Estimates from a network trained on simulations:

At the ML-HSEsol level, ZrSr$_2$GeS$_5$ (No. 36) shows a high-frequency dielectric constant ε$_{∞}$ of 6.9.
At the ML-HSE06 level, Na3TbTlIn3Te10 (P-1) shows a high-frequency dielectric constant ε$_{∞}$ of 9.
At the ML-r2SCAN and r2SCAN+rVV10 level, RbMg$_{4}$Bi$_{2}$Sb (P4/mmm, tetragonal) shows a high-frequency dielectric constant ε$_{∞}$ of 9.
At the ML-r2SCANh level, Ba2MgTe4Mo3O24 (Cc) shows a high-frequency dielectric constant ε$_{∞}$ of 3.8.